Within ML-r²SCAN, Sc4Ge2C [Cmce] is found to have a spectral position of the reflectivity minimum of 450 nm.